# Surrogate-model predictions for possibly hypothetical materials

1. monoclinic Na2UAu2S4 (#12): ML-r²SCAN hole effective mass 2.2 m_e
2. Li6Ge6Te3Se7 (P212121): ML-r2SCAN+rVV10 hole effective mass 1.2 m_e
3. rhombohedral BaCa2(SbO4)2 (#148): ML-r²SCAN hole effective mass 5 m_e
4. monoclinic CdH15C10N9O12 (#15): ML-r2SCAN+rVV10 hole effective mass 10 m_e
5. orthorhombic Mg2ScAlO5 (#63): ML-r²SCAN hole effective mass 1.7 m_e
6. monoclinic Sr3(PO4)2 (#14): ML-r²SCAN hole effective mass 11 m_e
7. Zn3BeTe4 (I-42m): ML-r²SCAN hole effective mass 0.5 m_e
8. Sb12H22Br2 (C2/c): ML-r2SCAN+rVV10 hole effective mass 1.1 m_e
9. monoclinic Ge10H18MnN2O8 (#14): ML-r2SCAN+rVV10 hole effective mass 9 m_e
10. Al2Co4O9 (P-3c1): ML-r2SCAN+U hole effective mass 6 m_e
11. monoclinic InAlBr6 (#5): ML-r2SCAN+U+rVV10 hole effective mass 2.2 m_e
12. Ac3BSe6 (Cmc21), carriers: holes: ML-HSE06 with spin-orbit coupling where it matters, averaged at 300 K avg. m_h* at the HSE06 level 1.0 m_e